Estimated by a model fitted to DFT

1. P4/mmm SrNb4O6(001) on I4/mcm Co2B(110): surrogate r2SCAN+rVV10 work per unit area to separate the interface into two free surfaces 1.91 J/m2
2. Nb(110)/NbC(110): surrogate r2SCAN+rVV10 (remark: this method has passed no lab check, and failed one on pairs that react) reversible work per unit area to separate the interface into two free surfaces 5 J/m2
3. KH(110) (Fm-3m) covered by Cu15Si4(110) (I-43d): surrogate r2SCAN+rVV10 (remark: this method failed a lab check: work of separation) work per unit area to separate the interface into two free surfaces 1.05 J/m2
4. WSi2(110) (I4/mmm) covered by Ti2AlN(0001) (P63/mmc): surrogate r2SCAN+rVV10 work per unit area to separate the interface into two free surfaces 5.23 J/m2
5. NbB2(10-11) (P6/mmm) covered by NiSb2(010) (Pnnm): surrogate r2SCAN+rVV10 work per unit area to separate the interface into two free surfaces 1.31 J/m2
6. CoAl(110)/OsO2(110): surrogate r2SCAN+rVV10 (remark: this method has passed no lab check, and failed one on pairs that react) reversible work per unit area to separate the interface into two free surfaces 2.89 J/m2
7. ZnSb(100) (Pbca) covered by Ni(100) (Fm-3m): surrogate r2SCAN+rVV10 (remark: this method failed a lab check: work of separation) work per unit area to separate the interface into two free surfaces 2.81 J/m2
8. C2/m Pt3Si(11-1) on Fm-3m Co2MnGa(110): surrogate r2SCAN+rVV10 work per unit area to separate the interface into two free surfaces 3.81 J/m2